# Approximate values from a learned model (not first-principles results)

[ML-HSE] CaSrP₂ (P6̄2m, #189), carbon-for-phosphorus substitution (C_P) (remark: further charges may be stable): transition level above valence band (0/-1) = 1.01 eV
[ML-r²SCAN] C₁₂H₂₁NO₃S (P2₁, #4), at 300 K: isotopically pure lattice thermal conductivity = 1.19 W/(m K)
[ML-r²SCAN+rVV10] P6₃/mmc WS₂(0001)/P4̄m2 InGaAs₂(001) [zincblende (100)] stack (remark: this method failed a lab check): work of separation = 0.33 J/m²
[ML-r²SCAN+rVV10] Ta(110) deposited on B-terminated MoB₂(0001) (remark: this method failed a lab check): work of separation = 5.86 J/m²